Estimated by a model fitted to DFT

According to ML-estimated HSE06, Ga on Hf's site next to interstitial H in HfZrO4 in Pc (an ordered alloy) (remark: shallow levels aren't counted) has a (0/2−) CTL above the VBM of 4.23 eV. According to ML-estimated HSE06, $\mathrm{Zn_{Si}}$–$\mathrm{K_{i}}$ in diamond cubic silicon (remark: shallow levels aren't counted) has a (0/1−) CTL above the VBM of 0.33 eV. According to surrogate HSE06, $\mathrm{C_{O}}$–$\mathrm{Sn_{Al}}$ in α-alumina (remark: shallow levels aren't counted) has a (4+/3+) CTL above the VBM of 1.33 eV. According to ML-predicted HSE06, $\mathrm{F_{As}}$–$\mathrm{Y_{Ga}}$ in cubic gallium arsenide (remark: shallow levels aren't counted) has a (2+/1+) CTL above the VBM of 0.62 eV. According to ML-predicted HSE06, $\mathrm{P_{O}}$–$\mathrm{V_{Ti}}$ in rutile titanium dioxide in P4$_{2}$/mnm, No. 136 (remark: shallow levels aren't counted) has a (3+/1+) CTL above the VBM of 1.65 eV. According to ML-predicted HSE06, $\mathrm{B_{Hf}}$–$\mathrm{H_{i}}$ in m-hafnium oxide (remark: shallow levels aren't counted) has a (0/2−) CTL above the VBM of 4.17 eV. According to ML-HSE06, $\mathrm{C_{O}}$–$\mathrm{Y_{In}}$ in bixbyite indium oxide (remark: shallow levels aren't counted) has a (4+/2+) CTL above the VBM of 2.22 eV. At the ML-predicted HSE06 level, $\mathrm{As_{Si}}$–$\mathrm{Sr_{C}}$ in 4H-silicon carbide (remark: shallow levels aren't counted) shows a (3+/2+) CTL above the VBM of 0.37 eV. According to estimated HSE06, $\mathrm{V_{O}}$–$\mathrm{K_{i}}$ in m-zirconia (remark: shallow levels aren't counted) has a (1+/0) CTL above the VBM of 4.61 eV. At the surrogate HSE06 level, $\mathrm{Ca_{Si}}$–$\mathrm{P_{Si}}$ in beta-silicon nitride (remark: shallow levels aren't counted) shows a (0/1−) CTL above the VBM of 1.34 eV. At the ML-predicted HSE06 level, $\mathrm{Cu_{i}}$–$\mathrm{Na_{i}}$ in α-quartz silica (remark: shallow levels aren't counted) shows a (2+/0) CTL above the VBM of 4.46 eV. At the ML-estimated HSE06 level, $\mathrm{Re_{Ga}}$–$\mathrm{Be_{i}}$ in wurtzite gallium nitride (remark: shallow levels aren't counted) shows a (1+/0) CTL above the VBM of 2.93 eV. According to ML-HSE06, $\mathrm{F_{i}}$–$\mathrm{K_{i}}$ in rutile germanium dioxide (remark: shallow levels aren't counted) has a (2+/1+) CTL above the VBM of 0.01 eV. According to surrogate HSE06, $\mathrm{F_{O}}$–$\mathrm{Mn_{i}}$ in tetragonal rutile tin dioxide (remark: shallow levels aren't counted) has a (2+/1+) CTL above the VBM of 2.24 eV. According to surrogate HSE06, $\mathrm{Re_{Al}}$–$\mathrm{Ti_{Al}}$ in wurtzite aluminum nitride (remark: shallow levels aren't counted) has a (3+/2+) CTL above the VBM of 1.55 eV. At the estimated HSE06 level, $\mathrm{As_{N}}$–$\mathrm{Li_{B}}$ in h-boron nitride in P6$_{3}$/mmc, No. 194 (remark: shallow levels aren't counted) shows a (2+/1+) CTL above the VBM of 1.43 eV. According to ML-HSE06, $\mathrm{Ti_{Mg}}$–$\mathrm{Ti_{Mg}}$ in periclase (magnesium oxide) (remark: shallow levels aren't counted) has a (2+/1+) CTL above the VBM of 4.3 eV. According to surrogate HSE06, $\mathrm{Be_{C}}$–$\mathrm{Sr_{C}}$ in carbon in Fd$\bar{3}$m, No. 227 (remark: shallow levels aren't counted) has a (1+/0) CTL above the VBM of 1.69 eV. According to surrogate HSE06, $\mathrm{B_{Si}}$–$\mathrm{I_{Si}}$ in zinc-blende Si$_{0.5}$Ge$_{0.5}$ (an ordered alloy) (remark: shallow levels aren't counted) has a (2+/0) CTL above the VBM of 0.5 eV.